Estimated by a model fitted to DFT

I4/m Nb4N5(001) on P4132 Ta3Al2C(100) | ML-r²SCAN+rVV10 | work of separation 3.63 J/m²
Fm-3m ZrB12(111) on Im-3m W(110) | ML-r²SCAN+rVV10 | work of separation 6.42 J/m²
P63/mmc La(0001) on top of Fm-3m Cs2TeCl6(111) | ML-r²SCAN+rVV10 (remark: this method failed a lab check: work of separation) | work of separation 1.73 J/m²
Pm-3m MgAg(100) on top of Fm-3m Cu(110) | ML-r²SCAN+rVV10 | work of separation 2.35 J/m²
P63/mmc Zr3Al3C5(0001) on top of Fm-3m Cs2TeBr6(111) | ML-r²SCAN+rVV10 (remark: this method failed a lab check: work of separation) | work of separation 1.36 J/m²
P63/mmc BaNiO3(10-10) on Pm-3m CsPbF3(100) | ML-r²SCAN+rVV10 | work of separation 0.57 J/m²
Ga(010) on Mo-ended MoB2(0001) (rhombohedral MoB2 structure) | ML-r²SCAN+rVV10 (remark: this method has passed no lab check, and failed one on pairs that react) | work of separation 3.82 J/m²
I4/mmm Bi2O2Se(101) on top of R-3m MgAl2Se4(0001) | ML-r²SCAN+rVV10 | work of separation 0.27 J/m²